Estimates, from a fitted model

Columns: ML-estimated bulk modulus K [GPa]; ML-estimated highest optical phonon frequency [cm⁻¹]; ML-estimated total thermal conductivity [W/(m K)]; ML-estimated atomic volume [Å³]; ML-estimated formation enthalpy [eV/atom]
Cr₃O₁₀S₃ = 57, 1096, 4.5, 12.33, -1.72
Mg2.99Ba0.01Y0.995Bi0.995Te0.01 = 47.9, 249, 5.7, 25.3, -0.42
Ca₁.₀₁Sn₁.₀₁Fe₀.₀₁Si₀.₂₄₅Ti₀.₇₃₅O₅ = 137, 871, 2.3, 12.25, -2.82
CuMnO₃ = 128, 648, 4.8, 9.87, -1.42
Bi₀.₀₉₆₈Cr₁.₁₁₃₂Te₂ = 41.1, 230, 1.6, 25.3, -0.37
CaC₂O₂ = 63, 1917, 3.8, 12.63, -1.66
Tb₁.₁Yb₃.₉Ge₄ = 69, 226, 3.4, 23.2, -0.85
YO₄N = 89, 1331, 4.4, 11.80, -1.79
WGe = 227, 286, 13, 15.15, -0.01
Re₄Sr₁₁O₂₄ = 114, 827, 1.7, 14.10, -2.69
MnCs₂SiO₄ = 50.0, 952, 1.3, 18.49, -2.49
OsP = 263, 487, 19, 13.68, -0.40
GaCo₂N = 206, 605, 6.8, 10.46, -0.27
CrRe₃ = 332, 233, 18, 14.17, 0.05
Ba₂GeO₄ = 74, 765, 2.2, 17.03, -2.83
NdFeS3 = 79, 358, 1.6, 19.64, -1.50
V₂InRb₃O₈ (#14) = 44.9, 924, 1.6, 16.98, -2.35
Zn₅Sr₂CsSb₂P₃ = 43.6, 286, 1.3, 24.6, -0.65
VGa3 = 111, 290, 5.4, 15.07, -0.18
Sn4Rh2S = 104, 302, 8, 20.4, -0.49
HgNi₃ (#223) = 154, 262, 25, 12.90, 0.03
I-4 B2CdSe4 = 59, 635, 2.5, 20.2, -0.37
As₂Ir₅₀ = 344, 213, 80, 14.23, 0.03
IrRu = 330, 203, 100, 13.76, -0.04